Estimated by a model fitted to DFT

- zinc-blende GaP, nearest-neighbor pair of carbon on the gallium site and an Ag_Ga substitution: ML-estimated HSE06 binding energy for all-neutral constituents 2.23 eV
- α-Al2O3, first-neighbour pair formed by Lu on the Al sublattice and one Li atom in place of a host Al atom: ML-estimated HSE06 binding energy (positive if they attract) (Fermi level at mid-gap) 0.23 eV
- h-BN in P63/mmc, Al on B's site next to Hf on B's site: estimated HSE06 complex binding energy with E_F at the conduction band's bottom 0.36 eV
- SiO2, interstitial B atoms in the +1 charge state, α-quartz: surrogate r2SCAN migration barrier 1.58 eV
- zircon-type HfSiO4, nearest-neighbor pair of a Ni interstitial and B on the Si site: surrogate HSE06 (remark: shallow levels aren't counted) location of ε(+1/0) above the valence band edge 3.23 eV
- β-Si3N4, As_N-O_N complex: surrogate HSE06 fixed-charge binding energy (q = +1) 0.21 eV
- tetragonal ZrO2, +3 state of interstitial Ga: surrogate r2SCAN energy barrier for diffusion (excluding formation) 1.89 eV
- monoclinic HfO2, In on Hf's site next to interstitial C: estimated HSE06 E_B (neutral) 3.15 eV